# A fitted model's guesses (not calculations)

Task: estimate the ML-HSE06 hybrid DFT result for Am6SnSi2S3 in C2/m, monoclinic.
Answer: predicted electronic band gap 0.0 eV

Q: What does ML-r2SCAN meta-GGA give for Ni3Nb on amorphous ZrO2 (remark: a learned potential made the glass; this method failed a lab check)?
A: The effective workfunction Φ_eff is 4.2 eV.